# Approximate values from a learned model for real and hypothetical materials

At the ML-r2SCAN with HSE06 band edges level, a Fe dopant on a Sn site in tetragonal As4Be2GeSn [#82] (growth conditions most conducive to defect formation) (remark: further charges may be stable) shows a defect formation energy at mid-gap of 0.98 eV.